Compound  Symmetry  System  Method  Remark  Result
Mo$_{3}$Te$_{2}$O$_{15}$  Cc, monoclinic  O vacancy diffusion, ion charge: -2, path: the easiest  ML-HSE06 on a learned potential's paths  -  diffusion barrier 1.18 eV
Ba$_{3}$Cd/a-Al$_{2}$O$_{3}$ interface  -  -  ML-r2SCAN  a learned potential made the glass  unrelaxed work of separation 2.36 J/m²
melt-quenched amorphous Se$_{0.48}$Ge$_{0.34}$Si$_{0.18}$  -  -  an ML model of a learned potential  -  ρ 4.02 g cm⁻³
Ta(110) on an YVO$_{4}$(110) substrate  -  -  ML-r²SCAN+rVV10  this method failed a lab check  ideal work of separation (W$_{sep}$) 2.11 J/m²
C2/m Al$_{2}$O$_{3}$(100)/Pnma Sr$_{2}$Sn(001) heterointerface  -  -  ML-r²SCAN+rVV10 with HSE06 band edges  -  barrier height for holes going from Al$_{2}$O$_{3}$ to Sr$_{2}$Sn -5.21 eV
Ba$_{6}$Cr$_{7}$O$_{16}$  I-43d, cubic  (1 0 0)-oriented surface  ML-r2SCAN  -  γ$_{surf}$ 0.86 J/m²
Sc$_{2}$Rh$_{2}$In  P4/mbm, tetragonal  (2 0 1)-oriented surface  ML-RPBE  -  RPBE ΔE$_{ads}$(*N) -0.50 eV
melt-quenched amorphous tantalum aluminum oxynitride (Ta$_{0.89}$Al$_{0.11}$O$_{1.798}$N$_{0.395}$)  -  -  ML-r²SCAN+rVV10  a learned potential made the glass  ρ 7.76 g cm⁻³
Hf(0001) on a SnO$_{2}$(110) substrate  -  -  ML-r²SCAN+rVV10 with HSE06 band edges  -  barrier height Φ$_{Bn}$ -0.48 eV
Ag$_{3}$Nb$_{2}$TiGa$_{6}$  I4/mmm, tetragonal  (1 1 6)-oriented surface  ML-r2SCAN  -  workfunction 4.38 eV
arsenic in cobalt at 600 K  -  -  ML-r2SCAN  -  ΔG$_{seg}$ (bulk → GB) -0.57 eV
La$_{3}$MgIr$_{2}$  Ibam, orthorhombic  (1 0 0)-oriented surface  ML-r2SCAN  -  γ$_{surf}$ 0.78 J/m²